Compound, Functional, Remark, ρ [g/cc]
amorphous Ge54Sn9Te37, ML-r2SCAN+rVV10, a learned potential made the glass, 5.59
"a-Se-As-Sb (23 at.% As and 10 at.% Sb, balance Se)", ML-r2SCAN+rVV10, a learned potential made the glass, 4.61
"a-P-Ta-Si (29 at.% Ta and 5 at.% Si, balance P)", ML-DFT-r2SCAN, a learned potential made the glass, 7.57
amorphous Sb3Te59S38, ML-r2SCAN+rVV10, a learned potential made the glass, 4.74
amorphous W68Zn18Hf8Si6 oxide, ML-r2SCAN+rVV10, a learned potential made the glass, 5.59
"amorphous Ir-W-Ca alloy (36 at.% W and 5 at.% Ca, balance Ir)", ML-DFT-r2SCAN, a learned potential made the glass, 15.72
amorphous Hf68Nb32 oxide, ML-r2SCAN+rVV10, a learned potential made the glass, 7.72
a-(Zr0.4Hf0.28Si0.24Ti0.08)O2, ML-r2SCAN+rVV10, a learned potential made the glass, 5.66